Machine-learning estimates, not calculations

We ran ML-estimated HSE06 on Re at a site normally held by Ga and S substituting for N side by side in wurtzite GaN and found that its pair binding energy for a Fermi level at the valence band's top is -1.95 eV.

When Si on Hf's site next to interstitial Hf in HfO2 (Pca21) is calculated with ML-estimated HSE06, the binding energy (Fermi level at the host's own trapped hole's level) is 1.07 eV.

When Cl on O's site next to La on Ga's site in β-Ga2O3 is calculated with estimated HSE06, the binding energy (positive if they attract) (Cl_O(+1) + La_Ga(0) → Cl_O–La_Ga(+1)) is 0 eV.

When the first-neighbour pair formed by O occupying one Al site and the Ge-on-Al substitution in sapphire (Al2O3) is calculated with ML-estimated HSE06, the binding energy (positive if they attract) (Ge_Al(+1) + O_Al(+1) → Ge_Al–O_Al(+2)) is 0.16 eV.